Machine-learning estimates (not calculations):

With ML-r²SCAN+U, we obtain for Na₂VO₅ (100) (Pna2₁, orthorhombic) an energy of occupied surface states above the valence band maximum of 0.209 eV.